# Values estimated by a neural network

[ML-HSE06 hybrid DFT] VSr2N3 (space group C2/c), C-on-N substitution (C_N) (remark: further charges may be stable): transition level above valence band (+1/0) = 0.45 eV
[ML-PBE0] gallium(III) oxide (Ga2O3) (space group C2/m), N-on-O substitution (NO) (remark: further charges may be stable): transition level above valence band (+1/0) = 1.85 eV
[ML-HSE06 hybrid DFT] AuYO2 (space group P2/c), H interstitial (H_i) (remark: further charges may be stable): transition level above valence band (+1/0) = 1.79 eV
[ML-r²SCAN+rVV10 with HSE06 band edges] V2S7 (space group P2_1/c), Br-on-S substitution (Br_S) (remark: further charges may be stable): transition level above valence band (+1/0) = 0.33 eV